* Cd2Sb2O7 (C2/c): ML-r²SCAN shear modulus 62 GPa